RbBS3 (space group P21/c), (11-1) slab, from the bulk band edges by ML-HSE06 hybrid DFT -> VBM depth below vacuum 5.21 eV
melt-quenched amorphous Si0.74Ca0.26O0.816N0.616 by ML-r2SCAN+rVV10 (remark: a learned potential made the glass) -> Young's modulus 117 GPa
PbZnSi2O6 (space group C2/c) by ML-r2SCAN meta-GGA -> ion-clamped dielectric constant (r²SCAN) 3.39
Co3Ir2Pd4N (space group C2/m) by ML-r2SCAN meta-GGA -> heat of formation 0.08 eV per atom
Y4Zr4Sc4Cu (space group P4/mmm), (111) slab by ML-r2SCAN+rVV10 -> workfunction 3.38 eV
SrRhBi3 (space group Pmn21), (001) surface by ML-RPBE -> S adsorption energy (RPBE) -0.86 eV
a-ZrO2/Ru3Sc interface by ML-r2SCAN meta-GGA (remark: a learned potential made the glass) -> work of adhesion W_ad for rigid separation 3.60 J/m^2
CaLaIr4Si4 (space group P4/mmm), (001) slab by ML-r2SCAN meta-GGA -> workfunction 2.22 eV
MgMoN2 (space group P63/mmc), C on N's site by ML-r2SCAN with HSE06 band edges (remark: further charges may be stable) -> (0/−1) thermodynamic transition level above the valence band edge 0.01 eV
VCoAu2 (space group Cmcm) by ML-r2SCAN meta-GGA -> ħω_p 2.82 eV
film of TiRe on ZnO(000-1) by ML-r2SCAN meta-GGA -> specific interfacial energy -1.65 J/m^2
Sr(001) on MoSi2(001) (molybdenum disilicide structure) by ML-r2SCAN+rVV10 (remark: this method failed a lab check) -> W_sep 1.97 J/m^2